Estimated by a model fitted to DFT

1. crystalline InGaZnO4, with Ga and Zn ordered in rows, lanthanum on the indium site paired with a Si_In substitution: estimated HSE06 energy lowering upon pairing, La_In(+1) + Si_In(+1) → La_In–Si_In(+2) 0.24 eV
2. monoclinic ZrO2, Fe on Zr's site next to Ti on Zr's site: surrogate HSE06 neutral complex dissociation energy 0.15 eV
3. 3C-SiC, complex of an Al_Si substitution and germanium substituting for silicon: ML-predicted HSE06 complex binding energy, Al_Si(-1) + Ge_Si(0) → Al_Si–Ge_Si(-1) -0.07 eV
4. ZnTe, Lu on the Zn site next to vanadium in an interstitial position: ML-estimated HSE06 pairing energy (neutral defects, isolated defects minus complex) 0.81 eV
5. cubic Y2O3, F_O-Mn_Y complex: ML-estimated HSE06 binding energy (positive if they attract) (F_O(0) + Mn_Y(-1) → F_O–Mn_Y(-1)) 0.76 eV
6. zircon, ZrSiO4, first-neighbour pair formed by the La_Zr substitutional defect and Sc on the Si sublattice: ML-HSE06 stabilization energy of the pair in La_Zr(0) + Sc_Si(0) → La_Zr–Sc_Si(0) 0.36 eV
7. silicon, Ge on Si's site next to P on Si's site: surrogate HSE06 pair binding energy (Ge_Si(0) + P_Si(+1) → Ge_Si–P_Si(+1)) -0.01 eV
8. HfO2 in Pca21, interstitial Be next to interstitial vanadium (V, which isn't a vacancy): ML-HSE06 E_bind (> 0 is attractive) for neutral defects 0.64 eV
9. C in Fd-3m, one Cu atom in an interstitial position paired with the O-on-C substitution at nearest-neighbour distance: surrogate HSE06 binding energy (positive if they attract) (O_C(0) + Cu_i(+1) → O_C–Cu_i(+1)) 1.99 eV
10. rock-salt MgO, single K atom replacing Mg immediately neighbouring the C_O substitutional defect: ML-estimated HSE06 binding energy (positive if they attract) (C_O(+1) + K_Mg(-1) → C_O–K_Mg(0)) 1.65 eV
11. wurtzite GaN in P63mc, Ta at a Ga site next to interstitial Be: ML-estimated HSE06 binding energy (positive if they attract) (Ta_Ga(0) + Be_i(+2) + e⁻ → Ta_Ga–Be_i(+1)) 0.79 eV
12. zinc-blende GaSb in F-43m, F at an interstitial site paired with Ti at a site normally held by Ga at nearest-neighbour distance: ML-predicted HSE06 binding energy for E_F pinned at the valence band's top 0.32 eV
13. rhombohedral LaAlO3, Y on La's site next to interstitial Be: ML-estimated HSE06 association energy for Y_La(0) + Be_i(+2) → Y_La–Be_i(+2) 0.24 eV
14. hafnon, HfSiO4, first-neighbour pair formed by the Na_Hf substitutional defect and the Ge_Hf substitutional defect: ML-HSE06 binding energy evaluated at the valence band's top 0.16 eV
15. wurtzite AlN in P63mc, Nb_Al-Cr_i complex: estimated HSE06 complex binding energy, Nb_Al(-1) + Cr_i(0) → Nb_Al–Cr_i(-1) 1.68 eV
16. CuAu-I ordered InGaAs2 in P-4m2, Ca on Ga's site next to La on In's site, an ordered alloy: ML-predicted HSE06 binding energy, neutral complex from neutral partners -0.02 eV
17. SiGe, ordered as zinc blende (the real alloy is random), S on Ge's site next to interstitial N: ML-predicted HSE06 stabilization energy of the pair in S_Ge(+2) + N_i(-1) → S_Ge–N_i(+1) 1.53 eV
18. fluorite CaF2, B on Ca's site next to Na on Ca's site: estimated HSE06 binding energy at E_F = the conduction band's bottom -0.53 eV
19. hexagonal La2O3, substitutional F on the O site adjacent to an interstitial Fe atom: surrogate HSE06 binding energy (positive if they attract) (F_O(+1) + Fe_i(0) → F_O–Fe_i(+1)) 0.18 eV
20. β-Si3N4, C-on-Si substitution directly beside Zn on the Si sublattice: ML-HSE06 binding energy (positive if they attract) (C_Si(+1) + Zn_Si(0) → C_Si–Zn_Si(+1)) 1.11 eV
21. α-Al2O3, Fe on Al's site next to Li on Al's site: surrogate HSE06 complex binding energy with E_F at the valence band's top -0.37 eV
22. orthorhombic Si2N2O, nearest-neighbor pair of a Li interstitial and Al replacing a Si atom: ML-estimated HSE06 neutral binding energy 6 eV
23. HfZrO4 in Pc, complex of C in place of one Hf atom and Ca substituting for Hf, an ordered alloy: ML-estimated HSE06 binding energy of the complex formed via C_Hf(-2) + Ca_Hf(-2) → C_Hf–Ca_Hf(-4) -0.05 eV
24. bixbyite Sc2O3, Al-on-Sc substitution as a nearest neighbour of Ca on the Sc sublattice: estimated HSE06 binding energy (positive if they attract) (between neutral defects) 0.56 eV